# Surrogate-model predictions (not calculations)

BiCd2NbO6 [P-1]; ML-r²SCAN; static relative permittivity 32.9
Zn2Cd2SiN4 [P-1]; ML-r²SCAN; static relative permittivity 17.2